Estimates for ideal, clean interfaces

Calculations on Fd-3m ScNi2(100) on P4132 Ta3Al2C(100) with ML-estimated r2SCAN+rVV10 yield a W_sep of 4.4 J m-2.